Estimated by a model fitted to DFT

When a pyrite-type CuS$_{2}$(100)/cubic CsH(100) junction is calculated with ML-predicted r²SCAN+rVV10 (remark: this method failed a lab check: work of separation), the work per unit area to separate the interface into two free surfaces is 0.4 J/m2.